Machine-learning estimates, not calculations

## Pm-3m NiAl(110) on Pm-3n Nb3Ge(100)
ML-r2SCAN+rVV10 results
work of separation: 3.31 J/m²

## P6/mmm LaCu2(10-11) with a P6/mmm YCu5(10-10) overlayer
ML-r2SCAN+rVV10 results
work of separation: 2.39 J/m²